Machine-learning estimates for possibly hypothetical materials

With ML-DFT-r2SCAN, we obtain for a-Sb–S (39 at.% Sb and 61 at.% S) (remark: a learned potential made the glass) a static dielectric constant of 19.8. With ML-r2SCAN+rVV10 with HSE06 band edges, we obtain for Zn on Ga's site in Sr2GaGeP [P21/m] (in the growth that favours it most) (remark: further charges may be stable) a defect formation energy at mid-gap of 0.61 eV. With ML-DFT-r2SCAN, we obtain for V3Pt/CdTe(001) an energy per unit interface area of 1.26 J m-2. Calculations on tetragonal PuNi2Ge2 (001) [I4/mmm] with ML-DFT-r2SCAN yield a surface energy σ of 1.47 J m-2. With ML-DFT-r2SCAN, we obtain for RbSm3FeTa3O13 [P21] a formation energy per atom of -3.16 eV/atom. Calculations on trigonal TeS2 [P-3m1] with ML-r2SCAN+rVV10 yield a modulus of rigidity of 20.4 GPa. With an ML model of a dielectric-dependent hybrid + spin-orbit coupling, we obtain for LaScO3/Ca0.5Pb0.5SnO3 on BiAl0.25Sc0.75O3(001) (remark: this method failed a lab check) a conduction-band offset (second layer minus the first layer) of -2.09 eV. With ML-r2SCAN+rVV10, we obtain for a-AlMgHfOx (Al:Mg:Hf = 47:40:13) (remark: a learned potential made the glass) a formation energy of -3.22 eV/atom. Calculations on rhombohedral CsGaAs2P3 [R32] with ML-HSE06 with spin-orbit coupling yield an estimated band-gap energy of 1.20 eV. Calculations on trigonal Nb4Ta2Si5 [P321] with ML-DFT-r2SCAN (remark: without LO-TO splitting) yield a maximum zone-center phonon frequency (no LO-TO splitting) of 443 1/cm. Calculations on the (01-12) surface of Ca3Pd8Cu [R3m] with ML-DFT-r2SCAN yield a surface energy σ of 1.23 J m-2. Calculations on the a-HfO2/Nb3Lu interface with ML-DFT-r2SCAN (remark: a learned potential made the glass) yield a W_sep (unrelaxed) of 3.52 J m-2.